{"formula": "orthorhombic MoNiSi(112) surface", "sg": "Pnma", "xc": "ML-r²SCAN", "surface energy σ [J/m2]": 2.35}
{"formula": "Ag4Zn2Al", "sg": "Cmmm", "case": "(010) surface", "xc": "ML-r²SCAN", "surface energy σ [J/m2]": 0.93}
{"formula": "ZnMg4Se5", "sg": "I-4", "case": "(100) surface", "xc": "ML-r2SCAN+rVV10", "surface energy σ [J/m2]": 0.69}
{"formula": "monoclinic LaErCo10P6(110) surface", "sg": "P2/c", "xc": "ML-r2SCAN+rVV10", "surface energy σ [J/m2]": 2.10}